Values estimated by a neural network for possibly hypothetical materials (not first-principles results):

Within ML-r²SCAN+U, orthorhombic Na$_{3}$Mg$_{2}$Ni$_{2}$RuO$_{8}$ (Fmm2, orthorhombic) is found to have a shear modulus G of 85 GPa. tetragonal VIrAl$_{5}$ (P4/mmm, tetragonal) was studied in ML-DFT (r2SCAN), where its shear modulus G equals 74 GPa. triclinic HAs$_{3}$O$_{8}$ (P1, triclinic) was studied in ML-r²SCAN+D4, where its shear modulus G equals 31 GPa. orthorhombic HfRhIrPt (Pmmm, orthorhombic) was studied in ML-DFT (r2SCAN), where its shear modulus G equals 152 GPa. tetragonal Ba$_{2}$Rh$_{4}$InSn$_{3}$ (P$\bar{4}$m2, tetragonal) was studied in ML-DFT (r2SCAN), where its shear modulus G equals 26 GPa. Within ML-DFT (r2SCAN), MgAg6Ga5 (C2/m) is found to have a shear modulus G of 17 GPa. Within ML-DFT (r2SCAN), CsTmP4O12·6H2O (C2/c) is found to have a shear modulus G of 17 GPa. AgZn6Al (P4/mmm) was studied in ML-DFT (r2SCAN), where its shear modulus G equals 24 GPa. hexagonal CaLaCo$_{8}$C$_{2}$ (P6/mmm, hexagonal) was studied in ML-DFT (r2SCAN), where its shear modulus G equals 64 GPa. orthorhombic Zn$_{16}$SiPd$_{7}$ (Imm2, orthorhombic) was studied in ML-DFT-PBEsol, where its shear modulus G equals 39 GPa. BaLi2CaGe4Se8 (Pm) was studied in ML-DFT (r2SCAN), where its shear modulus G equals 20 GPa. cubic ScAl$_{3}$ (Pm$\bar{3}$m, cubic) was studied in ML-DFT-PBEsol, where its shear modulus G equals 77 GPa. Y4Hf3O12 (P-1) was studied in ML-DFT-PBEsol, where its shear modulus G equals 79 GPa. Within ML-DFT (r2SCAN), Fr2AsBr5 (I4mm) is found to have a shear modulus G of 4.2 GPa. Within ML-r²SCAN+U, K2FeInO4 (I-4) is found to have a shear modulus G of 19 GPa. orthorhombic HgPt$_{2}$O$_{6}$ (Pnnm, orthorhombic) was studied in ML-DFT (r2SCAN), where its shear modulus G equals 58 GPa. Pt3Os4Ge (P4/mmm) was studied in ML-DFT (r2SCAN), where its shear modulus G equals 135 GPa. Within ML-r²SCAN+rVV10, C24H20N2O6 (P-1) is found to have a shear modulus G of 6 GPa. monoclinic Y$_{18}$Sn$_{3}$Te$_{2}$Se$_{9}$S$_{4}$ (C2/m, monoclinic) was studied in ML-r²SCAN+rVV10, where its shear modulus G equals 45 GPa. tetragonal HfMoWC$_{4}$ (P4mm, tetragonal) was studied in ML-DFT (r2SCAN), where its shear modulus G equals 179 GPa. cubic BeRh$_{2}$Se$_{4}$ (Fd$\bar{3}$m, cubic) was studied in ML-DFT (r2SCAN), where its shear modulus G equals 48 GPa. Within ML-DFT (r2SCAN), monoclinic Sr$_{2}$Zn$_{2}$Bi$_{3}$ (C2/m, monoclinic) is found to have a shear modulus G of 21 GPa. Within ML-r²SCAN+rVV10, monoclinic Cs$_{9}$Rb$_{5}$CuBr$_{15}$ (C2, monoclinic) is found to have a shear modulus G of 6 GPa. cubic NaZn$_{3}$GaS$_{5}$ (P2$_{1}$3, cubic) was studied in ML-r²SCAN+rVV10, where its shear modulus G equals 27 GPa. Within ML-DFT (r2SCAN), mu-Nb$_{7}$Fe$_{6}$ is found to have a shear modulus G of 81 GPa. Within ML-DFT (r2SCAN), triclinic CaGaBS$_{4}$ (P1, triclinic) is found to have a shear modulus G of 23 GPa. Within ML-DFT (r2SCAN), trigonal Y$_{2}$Cu$_{6}$Al (P$\bar{3}$m1, trigonal) is found to have a shear modulus G of 28 GPa. Cs2RbK6P3 (P-3m1) was studied in ML-DFT (r2SCAN), where its shear modulus G equals 8 GPa. orthorhombic Y$_{6}$Ga$_{5}$Pt (Immm, orthorhombic) was studied in ML-DFT (r2SCAN), where its shear modulus G equals 33 GPa. Within ML-DFT (r2SCAN), tetragonal Y$_{11}$Si$_{2}$Ge$_{8}$ (I4/mmm, tetragonal) is found to have a shear modulus G of 49 GPa. VNi8Si2 (Immm) was studied in ML-DFT (r2SCAN), where its shear modulus G equals 90 GPa. Within ML-DFT (r2SCAN), Be2PdSe2S (P-4m2) is found to have a shear modulus G of 32 GPa.